Estimated by a model fitted to DFT

crystal & functional & separation work [J/m2] \\
\hline
Fm-3m NiSi2 (111) on an Im-3m K (111) substrate & ML-estimated r2SCAN+rVV10 & 1.1 \\
Pbam Y4C5 (010) on a P63/mmc CuS (0001) substrate & ML-estimated r2SCAN+rVV10 & 3.9 \\